A machine-learned model estimated all of the following values to approximate the stated functional; they are not calculations or measurements. Some random noise has been added.

With the estimated r2SCAN functional, the energy of segregation (dopant at the optimal interface site minus dopant in the semiconductor) for substitutional P at the buried interface of LaIr2 (relaxed from COD 2310884)-covered Ge(001) (remark: an idealized interface) works out to -1.5 eV.
The value we adopt for the estimated r2SCAN segregation energy (best interface site versus semiconductor bulk, negative values favour pile-up) of the Ga_Ge substitutional defect at the Ca5Si3/Ge(111) interface (remark: an idealized interface) is -0.2 eV.
Within estimated r2SCAN, the bulk-to-interface transfer energy (dopant energy at the best interface site minus that in the semiconductor) for As substituting for Si at the Si(110) face beneath a layer of Nb3Ga2 (remark: an idealized interface) comes to -0.5 eV.
Going by estimated r2SCAN, the relaxed work of separation (impurity left on the energetically preferred surface) for Cu(111) deposited over 9.8 atoms/nm² of Cr on NiGe(111) (MnP structure) (remark: not checked against measurements) should be 2.7 J/m².
We report the estimated HSE06 binding energy (cost of moving the two defects far apart, all species neutral) for an interstitial Ru atom as a nearest neighbour of the Ru_Ge substitutional defect in germanium as 1.20 eV.
Next is a vacancy decorated with three Bi on adjacent substitutional sites in Ge with Nb at an interstitial site attached, where estimated HSE06 puts the neutral-interstitial binding energy at 1.6 eV.
If estimated HSE06 is used for a complex of the C-on-O substitution and an extra Na atom between lattice sites at nearest-neighbour separation in tetragonal SrTiO3, the resulting neutral complex binding energy is about 2.69 eV.
Based on estimated HSE06, the neutral-state binding energy for zinc-blende ZnTe with Y occupying one Zn site sitting right next to a single Zr interstitial is estimated at about 0.5 eV.
The value we adopt for the estimated r2SCAN work of separation (relaxed separated slabs minus the joined interface, per unit area, with the impurity on its preferred side) of Mo(110) on NbC(001) (rock salt structure) with B at an areal density of 4.0 nm^-2 trapped beneath the film (remark: not checked against measurements) is 2.90 J/m2.
According to estimated HSE06, the pair binding strength (energy by which the neutral pair lies below its separate neutral constituents) for the Ti interstitial in the first coordination shell of the Sr-on-Si substitution in Si equals 2.37 eV.
For the film-substrate work of separation (including relaxation, with the impurity remaining on the surface where it is more stable) of a layer of RuAl(110) on a substrate of Mg-ended KMgF3(001) (cubic perovskite structure) with an amount of Cl equivalent to 1/3 ML sandwiched between them (remark: this method failed a lab check: a work of adhesion's change between two substrates), estimated r2SCAN+rVV10 yields about 0.23 J/m2.
